According to ML-r2SCAN with HSE06 band edges, LuB2 on Ge(110) (remark: this method failed a lab check) has an n-type SBH of 0.5 eV.

At the ML-r2SCAN+rVV10 level, Zn2MgS3 (Imm2, orthorhombic) (remark: without LO-TO splitting) shows a highest-frequency Γ mode without LO–TO splitting of 364 1/cm.

At the ML-DFT (r2SCAN) level, Pd3Cu12Al15La5Sr (P-62m, hexagonal) shows an intraband plasma frequency of 3.4 eV.

According to ML-DFT (r2SCAN), the Au3Ti/a-ZrO2 interface (remark: a learned potential made the glass) has an unrelaxed W_sep of 2.1 J/m².

At the ML model of a dielectric-dependent hybrid + SOC level, the junction between β-Al0.25In0.5Ga1.25O3 and β-Al1.25In0.25Ga0.5O3, strained to β-AlGaO3 (001) (remark: this method failed a lab check) shows a band offset CBM(β-Al1.25In0.25Ga0.5O3) − CBM(β-Al0.25In0.5Ga1.25O3) of 1.0 eV.

According to ML-r2SCAN+rVV10, Ca3K2Cl8 (C2/m, monoclinic) has an average electron effective mass of 0.5 m_0.

According to ML-r2SCAN+rVV10, the Mo-terminated Mo3Si(001)–Ca(111) interface (remark: this method failed a lab check) has a work of separation of 2.3 J/m².

At the ML-r2SCAN with HSE06's shift level, amorphous La53Al47 oxide (remark: a learned potential made the glass; this method failed a lab check) shows a predicted band gap energy by the Tauc method of 5.6 eV.

At the ML-hybrid DFT (HSE06) level, a Sn atom occupying an As lattice site in GaBeAsTe (I212121, orthorhombic) (remark: further charges may be stable) shows a (0/−) charge transition level above the VBM of 0.5 eV.

According to ML-r2SCAN+rVV10, ordered In0.125Ga0.875Sb (F-43m, cubic) (at T = 300 K) has a lattice thermal conductivity without isotope scattering of 22 W/(m K).

According to ML-DFT (r2SCAN), Y4Rh3Au (P4/mmm) has a modulus of rigidity of 33 GPa.

According to ML-hybrid DFT (HSE06), Cd2CaTe3 (Cmc21) has a predicted bandgap energy of 2.4 eV.